{"compound": "Ta3Nb4Mo4 intermetallic", "space_group": "C2/m, monoclinic", "method": "ML-r²SCAN", "crystal binding energy relative to isolated atoms [eV atom⁻¹]": 6.66}